Estimates, from a fitted model

Columns: ML-estimated thermal conductivity κ [W/m·K]; ML-estimated volume per atom [Å³]; ML-estimated Young's modulus [GPa]
Ca1.008Mg0.984Fe0.005Mn0.0028Cr0.0002C2O6 5.7 10.59 119
TaAgTe3 (tantalum silver telluride) 0.81 26.2 59
Hg3Ir3SeO12 2.13 13.49 85
RbLaSeO 2.05 26.4 63
Hg0.48Cd0.52Te 1.24 33.8 38.2
RbAg2I3 (rubidium silver iodide) 0.164 37.7 13.6
Nd2Sc4Tc2Mo4O21 3.19 11.91 185
SnP2C3NO6F 2.43 16.50 25.7